Learned estimates of DFT results for possibly hypothetical materials (not calculations).

- Ca3WO6 in #148, Nb(W), defect formation energy minimized over growth conditions: ML-r²SCAN with HSE06 band edges (remark: further charges may be stable) formation energy with Fermi level in mid gap 0.43 eV
- monolayer BiOBr on CoSi2(110): ML-r²SCAN+rVV10 unrelaxed work of separation 0.29 J/m²
- GaP(110)–TiGa3 interface: ML-r²SCAN with HSE06 band edges (remark: this method failed a lab check) electron barrier 1.18 eV
- C40H24F4N2O8Ge2 in P-1: ML-r²SCAN+rVV10 bulk modulus 14.1 GPa
- crystalline Ta3WN4/a-Al2O3 interface, with 2 O/nm² at the interface: ML-DFT-r2SCAN (remark: a learned potential made the glass; this method failed a lab check) effective work function 5.53 eV
- C19H12Pa2O2 in #20: ML-r²SCAN+rVV10 electron effective mass 17.8 electron masses
- monolayer WSSe (Se side down) on Pd(110): ML-r²SCAN+rVV10 with HSE06 band edges (remark: this method failed a lab check) electron barrier 1.23 eV
- Ba4MgSi2N6 in #70, C(N): ML-DD-RSH-CAM (remark: further charges may be stable) transition level above valence band (0/-1) 1.53 eV
- Y24Pd2PtAu6 in #123: ML-DFT-r2SCAN plasma frequency 1.69 eV
- (CH4)8(CS2) in #5, As(C): an ML model of the study of a defect (r²SCAN+rVV10, against HSE06's band edges) (remark: further charges may be stable) defect's formation energy in mid-gap, under the growth that favours it 2.13 eV
- Ca2O(CN2) in R-3m, N vacancy, in the growth that favours it most: ML-r²SCAN with HSE06 band edges (remark: further charges may be stable) formation energy with Fermi level in mid gap 0.47 eV
- BaMg5As4 in P-3m1, K on Ba's site, in the growth that favours it most: ML-r²SCAN with HSE06 band edges (remark: further charges may be stable) formation energy with Fermi level in mid gap -0.31 eV